# ML estimates for possibly hypothetical materials (not first-principles results)

With ML-r2SCAN+rVV10, we obtain for the (310) surface of Rb2PdH4 (P42/mnm) (from the bulk band edges) a valence band maximum below the vacuum level of 4.8 eV.
With ML-HSE06, we obtain for the (1 0 1) face of Ra2Mn2OTe2F2 (No. 139) (from the bulk band edges) a valence band maximum below the vacuum level of 3.6 eV.
Calculations on the (0 1 0) face of C2H8INS (No. 14) (from the bulk band edges) with ML-r2SCAN+rVV10 yield a valence band maximum below the vacuum level of 5.7 eV.
Calculations on the (1 1 2) face of YAgS4 (No. 125) (from the bulk band edges) with ML-r²SCAN yield a valence band maximum below the vacuum level of 5.0 eV.